Read every value below as a machine-learned estimate of what the stated method would give, not as a calculation or measurement. Some random noise has been added.

The neutral-pair binding energy (positive when the pair is more stable than its separate neutral parts) that estimated HSE06 assigns to the Pd-on-W substitution and a vacant W site on neighbouring sites in monolayer WSe₂ is 0.3 eV.
For Ca on Ti's site next to interstitial Al in anatase TiO2 (I41/amd), estimated HSE06 gives the binding energy for neutral pair from neutral constituents (positive = bound) as about 4.8 eV.
Within the estimated HSE06 approximation, the complex binding energy (neutral defects, positive means attraction) for a complex of Si-site Pt and vanadium at an interstitial site in sinoite (Si2N2O) takes the value 7.1 eV.
For the binding energy of the complex for neutral pair from neutral constituents (positive if bound) of a Mnᵢ-Ag_Zn pair in zinc blende ZnSe (F-43m), estimated HSE06 yields 2.6 eV.
We report the estimated HSE06 complex binding energy for neutral defects (energy cost of separating the pair) for a vacancy of Cu next to P on O's site in Cu2O (Pn-3m) as 0.3 eV.
